Predictions of a model fitted to DFT for real and hypothetical materials (not calculations)

[ML-r2SCAN with HSE06's shift] amorphous Sb-Te-Se (35 at.% Te and 18 at.% Se, balance Sb) (remark: a learned potential made the glass; this method failed a lab check): predicted Tauc gap energy ET = 0.65 eV
[ML-r2SCAN with HSE06's shift] amorphous B59Al33Hf8 oxide (remark: a learned potential made the glass; this method failed a lab check): predicted Tauc gap energy ET = 6.58 eV
[ML-r2SCAN with HSE06's shift] amorphous S-Sb-Se (36 at.% Sb and 26 at.% Se, balance S) (remark: a learned potential made the glass; this method failed a lab check): predicted Tauc gap energy ET = 1.55 eV
[ML-r2SCAN with HSE06's shift] amorphous Si20.3Al16.1La9.7O3.2N50.7 (remark: a learned potential made the glass; this method failed a lab check): predicted Tauc gap energy ET = 3.90 eV
[ML-r2SCAN with HSE06's shift] amorphous B-Te-O (cation ratio B:Te = 81:19) (remark: a learned potential made the glass; this method failed a lab check): predicted Tauc gap energy ET = 4.46 eV
[ML-r2SCAN with HSE06's shift] amorphous C62P38 oxynitride with 43% N (remark: a learned potential made the glass; this method failed a lab check): predicted Tauc gap energy ET = 4.20 eV
[ML-r2SCAN with HSE06's shift] amorphous Si31.3Sc8.8O27.5N32.3 (remark: a learned potential made the glass; this method failed a lab check): predicted Tauc gap energy ET = 4.41 eV
[ML-r2SCAN with HSE06's shift] amorphous Si-Ca-Al-O (cation ratio Si:Ca:Al = 76:15:9) (remark: a learned potential made the glass; this method failed a lab check): predicted Tauc gap energy ET = 6.95 eV
[ML-r2SCAN with HSE06's shift] amorphous B24.9Hf14.6O48.4N12.1 (remark: a learned potential made the glass; this method failed a lab check): predicted Tauc gap energy ET = 4.67 eV
[ML-r2SCAN with HSE06's shift] amorphous Te-Ba-O (cation ratio Te:Ba = 90:10) (remark: a learned potential made the glass; this method failed a lab check): predicted Tauc gap energy ET = 3.57 eV
[ML-r2SCAN with HSE06's shift] amorphous (Zr0.68Te0.32)O2 (remark: a learned potential made the glass; this method failed a lab check): predicted Tauc gap energy ET = 4.07 eV
[ML-r2SCAN with HSE06's shift] amorphous Si-Te-Se-Ga (26 at.% Te, 26 at.% Se and 15 at.% Ga, balance Si) (remark: a learned potential made the glass; this method failed a lab check): predicted Tauc gap energy ET = 1.47 eV
[ML-r2SCAN with HSE06's shift] amorphous Al49B32P19 oxide (remark: a learned potential made the glass; this method failed a lab check): predicted Tauc gap energy ET = 6.98 eV
[ML-r2SCAN with HSE06's shift] amorphous Si66P17Li17 oxide (remark: a learned potential made the glass; this method failed a lab check): predicted Tauc gap energy ET = 7.48 eV
[ML-r2SCAN with HSE06's shift] amorphous As-Ge-Se (39 at.% Ge and 21 at.% Se, balance As) (remark: a learned potential made the glass; this method failed a lab check): predicted Tauc gap energy ET = 0.63 eV
[ML-r2SCAN with HSE06's shift] amorphous indium tin silicon oxide (In0.45Sn0.35Si0.2O1.775) (remark: a learned potential made the glass; this method failed a lab check): predicted Tauc gap energy ET = 2.66 eV
[ML-r2SCAN with HSE06's shift] amorphous Al25.6Ge16.4O31.9N26.1 (remark: a learned potential made the glass; this method failed a lab check): predicted Tauc gap energy ET = 3.88 eV
[ML-r2SCAN with HSE06's shift] amorphous Te26.3Ti9.2O51.6N12.9 (remark: a learned potential made the glass; this method failed a lab check): predicted Tauc gap energy ET = 3.07 eV
[ML-r2SCAN with HSE06's shift] amorphous Si52Y40Ti8 oxide (remark: a learned potential made the glass; this method failed a lab check): predicted Tauc gap energy ET = 4.60 eV
[ML-r2SCAN with HSE06's shift] amorphous In5Se82Te13 (remark: a learned potential made the glass; this method failed a lab check): predicted Tauc gap energy ET = 1.08 eV
[ML-r2SCAN with HSE06's shift] amorphous Ta-Al-O (cation ratio Ta:Al = 79:21) (remark: a learned potential made the glass; this method failed a lab check): predicted Tauc gap energy ET = 4.75 eV
[ML-r2SCAN with HSE06's shift] amorphous Zr57Nb25Hf12Te6 oxide (remark: a learned potential made the glass; this method failed a lab check): predicted Tauc gap energy ET = 4.29 eV
[ML-r2SCAN with HSE06's shift] amorphous Si96Al4 oxynitride with 73% N (remark: a learned potential made the glass; this method failed a lab check): predicted Tauc gap energy ET = 4.85 eV
[ML-r2SCAN with HSE06's shift] amorphous Hf33Mg4.5O46.2N16.2 (remark: a learned potential made the glass; this method failed a lab check): predicted Tauc gap energy ET = 3.80 eV
[ML-r2SCAN with HSE06's shift] amorphous Si64Li36 oxide (remark: a learned potential made the glass; this method failed a lab check): predicted Tauc gap energy ET = 6.77 eV
[ML-r2SCAN with HSE06's shift] amorphous Se-Te-As (9 at.% Te and 8 at.% As, balance Se) (remark: a learned potential made the glass; this method failed a lab check): predicted Tauc gap energy ET = 1.25 eV
[ML-r2SCAN with HSE06's shift] amorphous Te-As-Li (31 at.% As and 21 at.% Li, balance Te) (remark: a learned potential made the glass; this method failed a lab check): predicted Tauc gap energy ET = 0.95 eV
[ML-r2SCAN with HSE06's shift] amorphous Ge-As-La-Se (28 at.% As, 15 at.% La and 12 at.% Se, balance Ge) (remark: a learned potential made the glass; this method failed a lab check): predicted Tauc gap energy ET = 0.86 eV
[ML-r2SCAN with HSE06's shift] amorphous Mo44B41Si15 oxide (remark: a learned potential made the glass; this method failed a lab check): predicted Tauc gap energy ET = 4.23 eV
[ML-r2SCAN with HSE06's shift] amorphous Te-Ge-Ag (5 at.% Ge and 5 at.% Ag, balance Te) (remark: a learned potential made the glass; this method failed a lab check): predicted Tauc gap energy ET = 0.38 eV
[ML-r2SCAN with HSE06's shift] amorphous Hf15.8Zr15.4Al5.5O48.8N14.6 (remark: a learned potential made the glass; this method failed a lab check): predicted Tauc gap energy ET = 3.73 eV
[ML-r2SCAN with HSE06's shift] amorphous tin indium tungsten hafnium oxide (Sn0.45In0.24W0.2Hf0.11O2.08) (remark: a learned potential made the glass; this method failed a lab check): predicted Tauc gap energy ET = 3.50 eV